ML estimates for real and hypothetical materials (not first-principles results):

ML-r2SCAN predicts that AlTh5La6Sr5I3O24 [P1] has a static dielectric constant of 18.4.
ML-r2SCAN predicts that Y3NaSiS7 [P-1] (remark: without LO-TO splitting) has a highest zone-center phonon frequency of 548 cm-1.